Ca7Cl2F12 (P-6)
functional: ML-r²SCAN shifted to the HSE06 gap
Abbe coefficient: 79

C4H8BrTbO2 (P212121)
functional: ML-r²SCAN+rVV10 shifted to the HSE06 gap
Abbe coefficient: 47.4

Mo2NdCsO8 (I-4)
functional: ML-r²SCAN shifted to the HSE06 gap
Abbe coefficient: 30.2

Pr3NaGe4O13 (P-1)
functional: ML-r²SCAN shifted to the HSE06 gap
Abbe coefficient: 48.2

W3SnRb2O12 (C2)
functional: ML-r²SCAN shifted to the HSE06 gap
Abbe coefficient: 24.9

C21H28Tc2O6 (P1)
functional: ML-r²SCAN+rVV10 shifted to the HSE06 gap
Abbe coefficient: 21.0

LiAtO3 (P63)
functional: ML-r²SCAN shifted to the HSE06 gap
Abbe coefficient: 19.7

GaRb3OSe2 (C2/m)
functional: ML-r²SCAN+rVV10 shifted to the HSE06 gap
Abbe coefficient: 16.0